Surrogate-model predictions

crystal, method, work of separation [J/m^2]
Pnnm CaCl2(110) on F-43m GaSb(110), ML-r²SCAN+rVV10, 0.28
orthorhombic GeSe (100) on an α-Mg3Sb2 (0001) substrate, ML-r²SCAN+rVV10, 0.63
cubic LaSb (100) on a cubic PdCu3 (100) substrate, ML-r²SCAN+rVV10, 2.07
orthorhombic ZnSb (100) on a cubic NaCl (100) substrate, ML-r²SCAN+rVV10, 0.18